Surrogate-model predictions

the vanadium(110)/α-silicon nitride-type silicon nitride (10−10) interface was studied in surrogate r²SCAN+rVV10 (remark: this method failed its lab check), where its work of separation equals 3.5 J/m2.
Within surrogate r²SCAN+rVV10, P63/mcm Hf5Ge3(10-10) on Fm-3m thorium(100) is found to have a work of separation of 2.9 J/m2.